Estimated by a model fitted to DFT

Within ML-predicted r2SCAN+rVV10, NiSi2 (111) [Fm-3m]/NbGe2 (0001) [P6222] is found to have a work of separation W_sep of 2.4 J/m^2.
Ru (0001) [P63/mmc]/KLuS2 (0001) [R-3m] was studied in ML-predicted r2SCAN+rVV10 (remark: this method failed a lab check: work of separation), where its work of separation W_sep equals 0.46 J/m^2.